Estimated by a model fitted to DFT

ML-estimated r²SCAN+rVV10 run on YSi2(11-20) [P6/mmm]/PtSi(101) [Pnma] stack finished: ideal work of separation (W_sep) = 2.3 J m-2
ML-estimated r²SCAN+rVV10 run on W2B(001) [I4/mcm]/CoAsS(010) [Pca21] stack (remark: this method failed a lab check: work of separation) finished: ideal work of separation (W_sep) = 3.7 J m-2
ML-estimated r²SCAN+rVV10 run on Co2AlSi2(11-20) [P-3m1]/LiC(101) [Immm] stack (remark: this method failed a lab check: work of separation) finished: ideal work of separation (W_sep) = 0.7 J m-2
ML-estimated r²SCAN+rVV10 run on Ni3S2(10-11) [R32]/Ti2AlC(0001) [P63/mmc] stack finished: ideal work of separation (W_sep) = 3.9 J m-2
ML-estimated r²SCAN+rVV10 run on Al(100) [Fm-3m]/ZnS(110) [F-43m] stack (remark: this method failed a lab check: work of separation) finished: ideal work of separation (W_sep) = 0.7 J m-2
ML-estimated r²SCAN+rVV10 run on TbHg(100) [Pm-3m]/TbZn(111) [Pm-3m] stack finished: ideal work of separation (W_sep) = 2.2 J m-2
ML-estimated r²SCAN+rVV10 run on Co(110) [Fm-3m]/CdSe(10-10) [P63mc] stack (remark: this method failed a lab check: work of separation) finished: ideal work of separation (W_sep) = 1.7 J m-2
ML-estimated r²SCAN+rVV10 run on Al(001) on B-ended Ta2B(001) (CuAl2 structure) (remark: this method has passed no lab check, and failed one on pairs that react) finished: separation work = 3.4 J m-2
ML-estimated r²SCAN+rVV10 run on Y(0001) on B-ended ReB2(0001) (rhenium diboride structure) (remark: this method has passed no lab check, and failed one on pairs that react) finished: separation work = 3.8 J m-2
ML-estimated r²SCAN+rVV10 run on Bi3Se4(0001) [R-3m]/Ni2In3(0001) [P-3m1] stack finished: ideal work of separation (W_sep) = 0.6 J m-2
ML-estimated r²SCAN+rVV10 run on LuNiSb(100) [F-43m]/Ca4As2O(001) [I4/mmm] stack finished: ideal work of separation (W_sep) = 1.8 J m-2
ML-estimated r²SCAN+rVV10 run on Cmce BaB2Se6(001) on R3m BaTiO3(11-20) finished: ideal work of separation (W_sep) = 0.5 J m-2
ML-estimated r²SCAN+rVV10 run on I4/mmm Mn2Au(001) on P-6m2 MoP(10-11) finished: ideal work of separation (W_sep) = 3.5 J m-2
ML-estimated r²SCAN+rVV10 run on Rh(111) [Fm-3m]/Pd2B(010) [Pnnm] stack finished: ideal work of separation (W_sep) = 3.7 J m-2
ML-estimated r²SCAN+rVV10 run on LaSn3(100) [Pm-3m]/ScTaO4(11-1) [P2/c] stack (remark: this method failed a lab check: work of separation) finished: ideal work of separation (W_sep) = 1 J m-2
ML-estimated r²SCAN+rVV10 run on YNiBi(100) [F-43m]/HfSe2(0001) [P-3m1] stack finished: ideal work of separation (W_sep) = 0.9 J m-2